# A fitted model's guesses for materials that may not exist (not first-principles results)

Crystal	Space group	Theory	Remark	Estimated band gap [eV]
cubic Pt3LaS4	No. 223	ML-r2SCAN+rVV10	-	0.00
monoclinic AlK4Se3	No. 12	ML-r2SCAN+rVV10	-	2.10
monoclinic SnIr2Nd2	No. 15	ML-r2SCAN meta-GGA	4f levels left out	0.00
La3CuSe6	C2221	ML-r2SCAN+U	-	0.05